Approximate values: calculated results with some random noise added.

We report the approximate HSE06 pairing energy (energy released on pairing) for neutral defects for the Y-B pair (Y_Hf–B_Si) in hafnon (HfSiO4) as about 1.3 eV.
The approximate r²SCAN value of the E_seg at the most stable site for the Nb impurity in Pt at T = 400 K is -0.19 eV.
For the n-type Schottky barrier height for CoAl(110) on top of ZnO(10−10), the approximate r2SCAN+rVV10 with HSE06 band edges value is about 0.05 eV.
The approximate r2SCAN+rVV10 with HSE06 band edges prediction for the band offset VBM(SiO2) − VBM(ZnPtF6) of SiO2(101) (P41212) deposited on rhombohedral ZnPtF6(01-12) is about 0.11 eV.
